Within ML-r2SCAN, Sc6CoAs2 in P-62m, No. 189 is found to have a R(650 nm) of 46.8 %.
Ca7Co3Si12Sn8Ru9 in P4mm, No. 99 was studied in ML-r2SCAN, where its R(650 nm) equals 45.9 %.
Within ML-r2SCAN, SrTaAl3 in Imma, No. 74 is found to have a R(650 nm) of 50.3 %.
La4Pt3Zn in Pmm2 was studied in ML-r2SCAN, where its R(650 nm) equals 52.5 %.
LaSeS in P4/nmm was studied in ML-r2SCAN, where its R(650 nm) equals 58.2 %.
Within ML-r2SCAN, RhSnSb in F-43m, No. 216 is found to have a R(650 nm) of 50.8 %.
RbTi2Se2 in I4/mmm, No. 139 was studied in ML-r2SCAN, where its R(650 nm) equals 28.1 %.
Hf2Co3Sc in P4/mmm was studied in ML-r2SCAN, where its R(650 nm) equals 42.0 %.
RhCu5Zn6 in Cmmm, No. 65 was studied in ML-r2SCAN, where its R(650 nm) equals 78.4 %.
Ni3Zn2Hf in P-3m1, No. 164 was studied in ML-r2SCAN, where its R(650 nm) equals 53.4 %.
Ta2W4Mo in R-3m, No. 166 was studied in ML-r2SCAN, where its R(650 nm) equals 58.6 %.
ScRhCuGe2 in I-4m2, No. 119 was studied in ML-r2SCAN, where its R(650 nm) equals 50.4 %.
Within ML-r2SCAN, YTi4Ir5 in P4/mmm, No. 123 is found to have a R(650 nm) of 52.0 %.
Within ML-r2SCAN, CaMgAu4Zn2 in R-3m is found to have a R(650 nm) of 79.7 %.
La3Zn2 in P4/mmm, No. 123 was studied in ML-r2SCAN, where its R(650 nm) equals 61.1 %.
Within ML-r2SCAN, Na3Ca2YZn2Pt5 in Immm, No. 71 is found to have a R(650 nm) of 53.9 %.
NiRu3Al4 in P4/mmm, No. 123 was studied in ML-r2SCAN, where its R(650 nm) equals 47.0 %.
CoTh2N3 in Immm, No. 71 was studied in ML-r2SCAN, where its R(650 nm) equals 27.9 %.
IrPd3B2 in C2/m was studied in ML-r2SCAN, where its R(650 nm) equals 53.6 %.
Within ML-r2SCAN, YPd4Au8 in I4/mmm is found to have a R(650 nm) of 57.4 %.
HfRh5 in Cmmm was studied in ML-r2SCAN, where its R(650 nm) equals 70.6 %.
Within ML-r2SCAN, FeCoRu3Pt5 in P31m, No. 157 is found to have a R(650 nm) of 74.1 %.
Mg2W3Si5 in Cmc2_1, No. 36 was studied in ML-r2SCAN, where its R(650 nm) equals 47.5 %.
Ca2CuP in Amm2 was studied in ML-r2SCAN, where its R(650 nm) equals 37.7 %.
Within ML-r2SCAN, MoVCo2 in P4/mmm, No. 123 is found to have a R(650 nm) of 60.2 %.
Within ML-r2SCAN, Zn5Si in Cmmm is found to have a R(650 nm) of 85.2 %.
LaAu10Pt2 in Fmmm was studied in ML-r2SCAN, where its R(650 nm) equals 60.1 %.
Within ML-r2SCAN, Lu2ZnSnGe in Pmmn is found to have a R(650 nm) of 52.6 %.
HfTiMoCu in F-43m, No. 216 was studied in ML-r2SCAN, where its R(650 nm) equals 61.5 %.
MoRh2Ir in Amm2, No. 38 was studied in ML-r2SCAN, where its R(650 nm) equals 64.9 %.
Within ML-r2SCAN+rVV10, CaSc4Bi5 in Immm, No. 71 is found to have a R(650 nm) of 42.4 %.
LaInMgGe in Pmmm, No. 47 was studied in ML-r2SCAN, where its R(650 nm) equals 66.5 %.